According to ML-r2SCAN, Cd<sub>2</sub>BaSbAsO<sub>8</sub> in P2<sub>1</sub>, No. 4 has a hole effective mass along the c axis of 6 m_0. At the ML-r2SCAN shifted to the HSE06 gap level, Zr<sub>2</sub>YNaN<sub>4</sub> in Cmcm, No. 63 shows an ideal solar cell efficiency for a 0.5 μm thick absorber with direct absorption only of 16 %. According to ML-HSE06, BaB<sub>2</sub>O<sub>4</sub> in P6<sub>3</sub>22, No. 182 has a refractive index of 1.61. At the ML-r2SCAN+rVV10 level, K5Fr3Br8 in R-3m shows a hole effective mass in the ab plane of 3 m_0. According to ML-r2SCAN and HSE06, FeLiS<sub>2</sub> in I-42d, No. 122 has a maximum longitudinal piezoelectric voltage coefficient g<sub>33</sub>* of 28 mV m/N. At the ML-r2SCAN level, SnPdBa in P-6m2, No. 187 shows a spectral reflectance R(λ) at 550 nm of 55 %. At the ML-r2SCAN+U level, Ca2FeAl3O8 in P21 shows a bulk modulus of elasticity of 84 GPa. According to ML-r2SCAN+U, HgAgMn<sub>2</sub>I<sub>2</sub>O<sub>8</sub> in Imma, No. 74 has a predicted rate of change of the minimum vertical gap with the natural logarithm of volume of 1.2 eV. At the ML-PBEsol level, Ru<sub>4</sub>Co<sub>3</sub>Sc<sub>8</sub> in Pm-3m, No. 221 shows a FM stabilisation energy against the most favourable competing order of -4 meV per magnetic atom. At the ML-r2SCAN level, InRh<sub>3</sub>Ho<sub>2</sub> in P-3m1, No. 164 shows a longitudinal acoustic velocity of 4.3 km/s. According to ML-r2SCAN, Pd<sub>3</sub>NiAl<sub>3</sub>Zr<sub>3</sub> in P4/mmm, No. 123 has a plasmonic quality factor −ε<sub>1</sub>/ε<sub>2</sub> at 633 nm of 0.1. At the ML-r2SCAN level, ZnPtZr in P-3m1, No. 164 shows a modulus of elasticity of 100 GPa. According to ML-r2SCAN with HSE06 band edges, germanium replacing antimony in GaPt<sub>2</sub>Sc<sub>2</sub>Sb in I-42d, No. 122 (at the defect's most favorable μ limit) (remark: further charges may be stable) has a defect formation energy at the valence band maximum (q = -1) of 0.5 eV. At the ML-r2SCAN level, SnBiTe<sub>3</sub> in R-3, No. 148 shows a modulus of elasticity of 27 GPa. According to ML-r2SCAN, Rh<sub>2</sub>Hf<sub>2</sub>Sc in Cmcm, No. 63 has a Poisson's ratio ν of 0.35. According to ML-r2SCAN+U, Ni<sub>4</sub>Co<sub>3</sub>MnAs<sub>4</sub>O<sub>24</sub> in C2/m, No. 12 (T = 300 K) has a lattice thermal conductivity along the c axis of 17 W/mK.